* Ba2Ni2Rh [R-3m]: ML-r²SCAN+rVV10 bulk-to-shear modulus ratio 2.7
* Ba3Ca6Mg4Mn8 [Immm]: ML-r2SCAN bulk-to-shear modulus ratio 1.6
* Nb6AlSb2 [P-62m]: ML-r2SCAN bulk-to-shear modulus ratio 2.5
* Sr2CaMg [Cmcm]: ML-r2SCAN bulk-to-shear modulus ratio 2.2